Machine-learning estimates, not calculations

ML-estimated r²SCAN+rVV10 run on PdCoO2(01-12)/TmAu(111) interface finished: interfacial work of separation = 3.13 J/m2
ML-estimated r²SCAN+rVV10 run on R-3m Th3N4(0001) on Pn-3m SiC2N4(110) finished: interfacial work of separation = 0.62 J/m2
ML-estimated r²SCAN+rVV10 run on Ti5Si3(0001)/K(111) interface finished: interfacial work of separation = 1.09 J/m2
ML-estimated r²SCAN+rVV10 run on P6/mmm ThNi2(0001) on R-3m RbSmS2(0001) (remark: this method failed a lab check: work of separation) finished: interfacial work of separation = 0.49 J/m2
ML-estimated r²SCAN+rVV10 run on Nd(0001)/TiN(100) interface finished: interfacial work of separation = 1.64 J/m2
ML-estimated r²SCAN+rVV10 run on InBi(001)/AlN(10-10) interface (remark: this method failed a lab check: work of separation) finished: interfacial work of separation = 0.74 J/m2
ML-estimated r²SCAN+rVV10 run on Pm-3n V3Sn(100) on P-3m1 La2O2Se(0001) (remark: this method failed a lab check: work of separation) finished: interfacial work of separation = 1.6 J/m2
ML-estimated r²SCAN+rVV10 run on Hf3Si2(100)/RuP2(010) interface (remark: this method failed a lab check: work of separation) finished: interfacial work of separation = 3.05 J/m2